Estimates from a network trained on simulations for known or invented materials (not first-principles results).

ML-hybrid DFT (HSE06) run on Co1 H9 In4 O12 [P1] finished: predicted band gap Eg = 3.32 eV
ML-hybrid DFT (HSE06) run on Li2 Mo2 O7 [P-1] finished: predicted band gap Eg = 4.74 eV
ML-GW (G₀W₀@HSE06) run on Nb2 O4 Sr1 [P2_1/c] finished: predicted band gap Eg = 1.78 eV
ML-HSE06+D3 run on Br1 F48 N8 O16 P7 [Cmmm] finished: predicted band gap Eg = 3.81 eV
ML-DD-RSH-CAM with spin-orbit coupling run on O6 Sb2 W1 [P-1] finished: predicted band gap Eg = 3.14 eV
ML-hybrid DFT (HSE06) run on Mg1 O4 V2 [Fd-3m] finished: predicted band gap Eg = 2.52 eV
ML-hybrid DFT (HSE06) run on Ba2Sr4N3I3 [P-3m1] finished: predicted band gap Eg = 2.39 eV
ML-HSEsol run on SrCa3Mg8Te12 [P1] finished: predicted band gap Eg = 2.84 eV
ML-hybrid DFT (HSE06) run on Mg6As3N [P42/nmc] finished: predicted band gap Eg = 1.75 eV
ML-hybrid DFT (HSE06) run on As4 Ga12 P7 Sb1 [Cm] finished: predicted band gap Eg = 1.57 eV
ML-hybrid DFT (HSE06) run on Ag1 Br5 Mg1 Tl2 [Cmc2_1] finished: predicted band gap Eg = 3.36 eV
ML-HSE06 with spin-orbit coupling run on Hg2PBrCl [P-1] finished: predicted band gap Eg = 2.25 eV
ML-HSE06 with spin-orbit coupling run on P1 Sb1 Se3 [Pnma] finished: predicted band gap Eg = 0.63 eV
ML-hybrid DFT (HSE06) run on Al4 Ca1 O12 Sb2 [I4/m] finished: predicted band gap Eg = 5.28 eV
ML-hybrid DFT (HSE06) run on Al1 Bi1 In2 S6 [P2_1/m] finished: predicted band gap Eg = 2.76 eV
ML-hybrid DFT (HSE06) run on RbThSe2F [P21/m] finished: predicted band gap Eg = 3.40 eV
ML-hybrid DFT (HSE06) run on Er2 O2 Zr1 [P4_2/mnm] (remark: 4f levels left out) finished: predicted band gap Eg = 0.00 eV
ML-hybrid DFT (HSE06) run on Cd2 Mn1 Se3 [Imm2] finished: predicted band gap Eg = 1.96 eV
ML-hybrid DFT (HSE06) run on Ba1 Cs2 Nb2 O7 [C2/m] finished: predicted band gap Eg = 3.31 eV
ML-hybrid DFT (HSE06) run on Ca6 Cu3 Fe2 In4 Sc8 [P2_1/m] finished: predicted band gap Eg = 0.00 eV
ML-GW (G₀W₀@r²SCAN) run on Cs3Ta2NbF18 [I-4] finished: predicted band gap Eg = 9.44 eV
ML-hybrid DFT (HSE06) run on RbUSbRh2Se4 [P4/mmm] finished: predicted band gap Eg = 0.00 eV
ML-hybrid DFT (HSE06) run on In3 S6 Sb1 [P2_1/m] finished: predicted band gap Eg = 2.20 eV
ML-hybrid DFT (HSE06) run on Al2 Ba1 S2 Se2 [Cccm] finished: predicted band gap Eg = 4.23 eV
ML-hybrid DFT (HSE06) run on Lu3Bi15As2Se12O18 [R-3] finished: predicted band gap Eg = 1.66 eV
ML-hybrid DFT (HSE06) run on Ga1 In1 O6 Sb1 [P4_2nm] finished: predicted band gap Eg = 0.00 eV
ML-hybrid DFT (HSE06) run on Ta2MgS6 [C2/m] finished: predicted band gap Eg = 1.24 eV
ML-G0W0 with spin-orbit coupling run on Be1 I4 In2 [P2_1] finished: predicted band gap Eg = 3.39 eV
ML-hybrid DFT (HSE06) run on Br6 F1 Lu3 S1 [Cm] finished: predicted band gap Eg = 4.60 eV
an ML model of an optimally tuned hybrid with spin-orbit coupling run on O3 Sr1 [Aea2] finished: predicted band gap Eg = 6.58 eV
ML-hybrid DFT (HSE06) run on Pd2 Rb6 Se16 Ta3 Tl3 [Cc] finished: predicted band gap Eg = 1.55 eV
ML-hybrid DFT (HSE06) run on AlS3O9Cl3 [P-3] finished: predicted band gap Eg = 6.38 eV